Estimated by a model fitted to DFT

{"compound": "α-quartz SiO₂", "space_group": "P3₂21, no. 154", "system": "F-Si pair (Fᵢ–Siᵢ)", "method": "estimated hybrid DFT (HSE06)", "binding energy (positive if they attract) (between neutral defects) [eV]": 4.34}
{"compound": "monoclinic HfZrO₄", "space_group": "Pc, no. 7", "system": "Re-vacancy pair (Re(Hf)–V(O)), chemically ordered alloy", "method": "ML-predicted hybrid DFT (HSE06)", "binding energy (positive if they attract) (between neutral defects) [eV]": 0.82}
{"compound": "monoclinic HfO₂", "space_group": "P2₁/c, no. 14", "system": "Ta-Be pair (Ta(Hf)–Beᵢ)", "method": "estimated hybrid DFT (HSE06)", "binding energy (positive if they attract) (Ta_Hf(+1) + Be_i(+2) → Ta_Hf–Be_i(+3)) [eV]": -0.35}
{"compound": "4H-SiC", "space_group": "P6₃mc, no. 186", "system": "B-Ru pair (B(C)–Ru(C))", "method": "ML-estimated hybrid DFT (HSE06)", "binding energy (positive if they attract) (Fermi level at mid-gap) [eV]": 1.21}
{"compound": "β-Ga₂O₃", "system": "Cd-Mo pair (Cd(Ga)–Mo(Ga))", "method": "ML-estimated hybrid DFT (HSE06)", "binding energy (positive if they attract) (between neutral defects) [eV]": 2.73}
{"compound": "diamond-cubic Ge", "space_group": "Fd3̄m, no. 227", "system": "Sn-Co pair (Sn(Ge)–Coᵢ)", "method": "surrogate hybrid DFT (HSE06)", "binding energy (positive if they attract) (between neutral defects) [eV]": -0.02}
{"compound": "zinc-blende GaAs", "space_group": "F4̄3m, no. 216", "system": "Mg-Fe pair (Mg(Ga)–Feᵢ)", "method": "estimated hybrid DFT (HSE06)", "binding energy (positive if they attract) (Mg_Ga(-1) + Fe_i(0) → Mg_Ga–Fe_i(-1)) [eV]": 0.18}
{"compound": "zinc-blende ZnSe", "space_group": "F-43m", "system": "Lu on Zn's site next to interstitial Ni", "method": "estimated hybrid DFT (HSE06)", "binding energy (positive if they attract) (between neutral defects) [eV]": 0.14}
{"compound": "hexagonal BN", "system": "Zr-vacancy pair (Zr(B)–V(B))", "method": "surrogate hybrid DFT (HSE06)", "binding energy (positive if they attract) (Zr_B(0) + v_B(-2) → Zr_B–v_B(-2)) [eV]": 4.15}
{"compound": "wurtzite ZnO", "system": "Ag-F pair (Ag(Zn)–Fᵢ)", "method": "ML-estimated hybrid DFT (HSE06)", "binding energy (positive if they attract) (Fermi level at mid-gap) [eV]": 0.42}
{"compound": "theta-Al2O3", "space_group": "C2/m", "system": "Mg on Al's site next to Y on Al's site", "method": "ML-predicted hybrid DFT (HSE06)", "binding energy (positive if they attract) (Mg_Al(0) + Y_Al(0) → Mg_Al–Y_Al(0)) [eV]": 0.37}
{"compound": "diamond cubic Si", "space_group": "Fd-3m", "system": "Ag on Si's site next to N on Si's site", "method": "surrogate hybrid DFT (HSE06)", "binding energy (positive if they attract) (Ag_Si(0) + N_Si(0) → Ag_Si–N_Si(0)) [eV]": 1.88}